Estimates, from a fitted model

Columns: ML-estimated refractive index n; ML-estimated bulk modulus [GPa]; ML-estimated characteristic Debye temperature [kelvin]; ML-estimated melting point [kelvin]
Al2Ge3Mn3O12, 1.88 170 607 1800
TlCd3As2Cl3, 2.52 33 168 830
CuH12I4N2O2 [P4_2/mnm, No. 136], 1.85 15 186 500
Ni2SiS3.57F2.43H0.09, 2.15 55 357 1100
Sr7P4Br2O16, 1.69 76 400 1900
Li0.9Na0.1B5H2O9, 1.55 34 542 780
chromium(III) arsenite (CrAsO3), 2.15 80 445 1300
Cs2Se0.05S0.95O4, 1.55 24 198 980
KNd0.12Zn4B2.88O9, 1.68 65 383 1400
NaZrGaO4, 1.84 110 482 1700
CaBe2Sb2, 3.53 57 320 1500
Ba3FeTa2S9, 2.81 55 241 1500
MgSnAs2, 3.25 54 265 1100
Be3Co2Ge6O18, 1.77 130 525 1600
AgBSe2 [I-42d, No. 122], 2.74 71 218 940
RbCoSClO4, 1.60 29 280 920
CaSnTeO6 [P-31c, No. 163], 1.84 100 433 1800
Bi2Br6C3O12Sr6, 1.86 45 233 1200
H8PtC2N2S3 [P2_12_12_1, No. 19], 1.96 13 230 500
NaH6ClO7, 1.44 23 355 410
BaSnGeO5, 1.83 100 378 1800
Ca3B2Ge3O12, 1.75 130 566 1700
N2H8Ge0.92Sn0.08F6, 1.42 23 358 470
K3NaFeBr6 [R-3c, No. 167], 1.68 18 171 730
Eu6Te2Pt6O25, 2.39 170 347 1600
Zr0.88Cd0.12O2, 2.16 180 520 2300
LaAlTe2O [Aem2], 2.78 39 200 1400
WGe4O4F6, 1.77 24 234 730
Zn0.8Cd0.2GeAs2, 3.71 70 300 1000
ZnAl8O13 [Fd-3m, No. 227], 1.74 220 861 2100
Y2Zr2O7, 2.02 170 582 2500
Ag2HgS2O6, 1.95 35 194 690